Neural-network predictions for possibly hypothetical materials.

We ran ML-r2SCAN and r2SCAN+rVV10 on Th2S5 (Pbcn) and found that its static dielectric constant is 27.2. We ran ML-r2SCAN on Ga15BPd8 (P-3m1, no. 164) and found that its formation energy is -0.36 eV/atom. When Be2GeO4 (P21/c, no. 14) is calculated with ML-r2SCAN, the hole mass is 4.1 m_e. When Cu2HgCl5 (Cm, no. 8) is calculated with ML-r2SCAN+U+rVV10, the estimated band gap is 0.19 eV. We ran ML-r2SCAN+rVV10 on bilayer Zr5As2Te4 (remark: this method failed a lab check) and found that its work of separation is 0.382 J/m². We ran ML-r2SCAN+rVV10 on NiGe3S8F48 (C2/m, no. 12) and found that its electron effective mass is 22.7 m_e. We ran ML-HSE06 on NH4Al6(Ge3H6ON5)F20·H2O (P1, no. 1) and found that its estimated band gap is 5.69 eV. When SrMgZr (C2/m, no. 12) is calculated with ML-r2SCAN, the bulk modulus is 30.2 GPa. We ran ML-HSE06+SOC on the In0.25Ga0.75Sb/GaAs0.0625Sb0.9375 interface, strained to InP (001) (remark: this method failed a lab check) and found that its hole barrier from the first layer into the second is 0.15 eV. We ran ML-HSE06 on the (010) Li7Zr2O9 surface (Cm, no. 8) (from the bulk band edges) and found that its ionization potential is 6.18 eV. When glassy Se0.48Si0.27Te0.17Sb0.08 is calculated with ML-r2SCAN+D3 (remark: a learned potential made the glass), the estimated gap without tail states is 1.87 eV. We ran ML-HSE06 on Sn-site Al (Al_Sn) in SrSn(VO4)2 (P-1, no. 2) (remark: further charges may be stable) and found that its transition level above valence band (0/-1) is 1.11 eV.